# Properties predicted by machine learning (not first-principles results)

Crystal; Functional; Remark; Density [g/cm³]
non-crystalline SiKPOx (Si:K:P = 56:36:8); ML-r2SCAN+rVV10; a learned potential made the glass; 2.30
non-crystalline Sn-Zn-In-O (cation ratio Sn:Zn:In = 64:23:13); ML-r2SCAN+rVV10; a learned potential made the glass; 6.48
a-Zr–Ti–Cu (65 at.% Zr, 30 at.% Ti and 5 at.% Cu); ML-r²SCAN; a learned potential made the glass; 6.10
non-crystalline TiLaHfOx (Ti:La:Hf = 45:36:19); ML-r2SCAN+rVV10; a learned potential made the glass; 5.95
non-crystalline SiLaZrOx (Si:La:Zr = 58:21:21); ML-r2SCAN+rVV10; a learned potential made the glass; 3.91
non-crystalline Ga–As–Se–S (6 at.% Ga, 13 at.% As, 27 at.% Se and 54 at.% S); ML-r2SCAN+rVV10; a learned potential made the glass; 3.17
non-crystalline TaSiZrOx (Ta:Si:Zr = 54:34:12); ML-r2SCAN+rVV10; a learned potential made the glass; 5.52
amorphous Hf52Sc33Al15 oxide; ML-r2SCAN+rVV10; a learned potential made the glass; 7.03
non-crystalline As–Te–S (5 at.% As, 26 at.% Te and 69 at.% S); ML-r2SCAN+rVV10; a learned potential made the glass; 3.36
non-crystalline Al-B-Si-O-N (cation ratio Al:B:Si = 68:19:13, N/(N+O) = 0.49); ML-r2SCAN+rVV10; a learned potential made the glass; 2.92
amorphous Si93Mg7 oxynitride with 27% N; ML-r2SCAN+rVV10; a learned potential made the glass; 2.55
amorphous Sr41Ni33W15Ta11 oxide; ML-r2SCAN+rVV10; a learned potential made the glass; 5.76
non-crystalline Zr-Al-Hf-Y-O-N (cation ratio Zr:Al:Hf:Y = 59:19:11:11, N/(N+O) = 0.45); ML-r2SCAN+rVV10; a learned potential made the glass; 5.68
a-Zr–B (74 at.% Zr and 26 at.% B); ML-r²SCAN; a learned potential made the glass; 6.24
non-crystalline Hf-Si-O-N (cation ratio Hf:Si = 73:27, N/(N+O) = 0.1); ML-r2SCAN+rVV10; a learned potential made the glass; 7.68
non-crystalline WHfOx (W:Hf = 73:27); ML-r2SCAN+rVV10; a learned potential made the glass; 6.00